Estimated by a model fitted to DFT

When the Al_In-Ta_In complex in bixbyite In2O3 [Ia-3] is calculated with estimated HSE06, the binding energy (positive if they attract) (Al_In(0) + Ta_In(+2) → Al_In–Ta_In(+2)) is 0.11 eV. When the As-on-O substitution next to substitutional Te on the O site in θ-Al2O3 is calculated with ML-HSE06, the binding energy for E_F pinned at the valence band's top is -1.11 eV.